Values estimated by a neural network for possibly hypothetical materials (not first-principles results).

When monolayer Bi2Se3 on Ru(0001) is calculated with ML-r²SCAN+rVV10 with HSE06 band edges (remark: this method failed a lab check), the electron barrier height is -0.78 eV.
When a MoSi₂(110) contact to 1L-GaTe is calculated with ML-r²SCAN+rVV10 with HSE06 band edges (remark: this method failed a lab check), the electron barrier height is 0.49 eV.